ML estimates (not first-principles results)

## Cu4 Lu3 Nb6 O26 Zr2 [P1], (001) slab
ML-r²SCAN+rVV10 results
work function: 5.18 eV

## Ca2 Cu3 Sc5 [Ibam], (010) slab
ML-r²SCAN results
work function: 2.98 eV

## C1 Ga1 Hf2 [P6_3/mmc], (10-10) slab
ML-r²SCAN results
work function: 3.70 eV

## Rh1 Y1 [Cmcm], (010) slab
ML-r²SCAN results
work function: 3.23 eV